Surrogate-model predictions for real and hypothetical materials (not simulated directly):

With ML-r²SCAN, we obtain for Zr7V10Ge4B8Pb2 (Pmm2) a bulk modulus B of 155 GPa.

With ML-r²SCAN and HSE06, we obtain for Lu2W4O15 (No. 14) a high-frequency relative permittivity of 3.1.

Calculations on Zr6Zn3SbRh31Au3 (No. 160) with ML-r²SCAN yield an estimated electronic band gap of 0.0 eV.

Calculations on the (11-20) surface of Y5Al2Te (P63cm) with ML-r²SCAN yield a surface formation energy of 1.0 J/m^2.

Calculations on amorphous Ga0.27Ge0.47S0.26 with ML-r²SCAN with HSE06's shift (remark: a learned potential made the glass; this method failed a lab check) yield an estimated Tauc gap of 0.9 eV.

With ML-r²SCAN, we obtain for WMo2Pt8 (No. 71) a plasma frequency ωp of 3.8 eV.

With ML-r²SCAN, we obtain for Sr2MnGaS5 (No. 1) (at T = 300 K) a lattice thermal conductivity without isotope scattering of 1.4 W m⁻¹ K⁻¹.

Calculations on Sc2Te3O12 (No. 60) with ML-r²SCAN+U yield a hole effective mass mp* of 7 m_e.

With ML-r²SCAN+rVV10, we obtain for amorphous Ga0.08Ge0.05Te0.87 (remark: a learned potential made the glass) a formation energy per atom (E_form) of 0.0 eV/atom.

With ML-r²SCAN with hybrid band edges, we obtain for amorphous Dy0.8Al0.2O1.09N0.27 on Si (remark: a learned potential made the glass; this method failed a lab check; 4f levels left out) a conduction band offset (Dy0.8Al0.2O1.09N0.27 relative to Si) of 1.4 eV.

Calculations on CrSn(BiO4)2 (P21/m) (at 300 K) with ML-r²SCAN+U yield a lattice thermal conductivity without isotope scattering of 2.2 W m⁻¹ K⁻¹.

With ML-r²SCAN with HSE06 band edges, we obtain for a VPt2/InGaAs2 (001) Schottky contact (remark: this method failed a lab check) an electron Schottky barrier of 0.0 eV.

With ML-r²SCAN, we obtain for Ba3Zn2Ga3 (No. 12) an elastic shear modulus of 15 GPa.

With ML-r²SCAN+rVV10, we obtain for amorphous silicon-boron-nitrogen-hydrogen (15 at.% Si, 17 at.% B, 38 at.% N and 30 at.% H, mass density 2.367 g cm⁻³) (remark: a learned potential made the glass) a formation energy per atom (E_form) of -0.7 eV/atom.

Calculations on a Ni2Ge/3C-SiC (100) Schottky contact with ML-r²SCAN yield a specific interface energy γi of 1.4 J/m^2.

With ML-r²SCAN with HSE06 band edges, we obtain for a ScPd2Ga/ZnTe (110) Schottky contact (remark: this method failed a lab check) an electron Schottky barrier of 0.9 eV.